Estimated by a model fitted to DFT

crystal & theory & remark & result \\
\hline
monoclinic Ni₃Sn₄(100)/hexagonal Pt₂B(101̄0) junction & ML-r²SCAN+rVV10 & - & work per unit area to separate the interface into two free surfaces 2.9 J m⁻² \\
cubic Mo₃Si(100)/cubic PmPo(100) junction & ML-r²SCAN+rVV10 & - & work per unit area to separate the interface into two free surfaces 2.09 J m⁻² \\
cubic FeRh(100)/orthorhombic BaCeO₃(001) junction & ML-r²SCAN+rVV10 & this method failed a lab check: work of separation & work per unit area to separate the interface into two free surfaces 2 J m⁻² \\
Pnnm Pd2B(101) on R-3 MnTiO3(01-12) & ML-r²SCAN+rVV10 & this method failed a lab check: work of separation & work per unit area to separate the interface into two free surfaces 1.71 J m⁻² \\
AlB2-type ThNi₂(0001)/orthorhombic Pt₂Ge₃(001) junction & ML-r²SCAN+rVV10 & - & work per unit area to separate the interface into two free surfaces 3.37 J m⁻² \\
cubic Rb₂O(111)/rhombohedral RbHoS₂(0001) junction & ML-r²SCAN+rVV10 & - & work per unit area to separate the interface into two free surfaces 0.6 J m⁻² \\
cubic NiAl(111)/pyrochlore Bi₂Ru₂O₇(111) junction & ML-r²SCAN+rVV10 & - & work per unit area to separate the interface into two free surfaces 3.09 J m⁻² \\
orthorhombic perovskite GdGaO₃(001)/α-CaF₂(110) junction & ML-r²SCAN+rVV10 & - & work per unit area to separate the interface into two free surfaces 1.55 J m⁻² \\
V(110) coating on Sn-terminated SrSnO₃(010) & ML-r²SCAN+rVV10 & this method failed a lab check: a work of adhesion's change between two substrates & reversible work per unit area to separate the interface into two free surfaces 4.65 J m⁻² \\
orthorhombic Ag₃Sn(001)/rhombohedral NiS(101̄1) junction & ML-r²SCAN+rVV10 & - & work per unit area to separate the interface into two free surfaces 1.39 J m⁻² \\
bct In(101)/cubic AcH₂(110) junction & ML-r²SCAN+rVV10 & - & work per unit area to separate the interface into two free surfaces 1.29 J m⁻² \\
hexagonal HfB₂(101̄1)/orthorhombic IrSi(101) junction & ML-r²SCAN+rVV10 & - & work per unit area to separate the interface into two free surfaces 3.74 J m⁻² \\
orthorhombic NbB(010)/rhombohedral RbDyO₂(0001) junction & ML-r²SCAN+rVV10 & this method failed a lab check: work of separation & work per unit area to separate the interface into two free surfaces 0.39 J m⁻² \\
Im-3m Fe(110) on Fm-3m Pb(110) & ML-r²SCAN+rVV10 & - & work per unit area to separate the interface into two free surfaces 2.08 J m⁻² \\
R-3m SmSI(0001) on Fm-3m BaF2(111) & ML-r²SCAN+rVV10 & - & work per unit area to separate the interface into two free surfaces 0.3 J m⁻² \\
Ce(001) coating on TiB(210) & ML-r²SCAN+rVV10 & this method has passed no lab check, and failed one on pairs that react & reversible work per unit area to separate the interface into two free surfaces 3 J m⁻² \\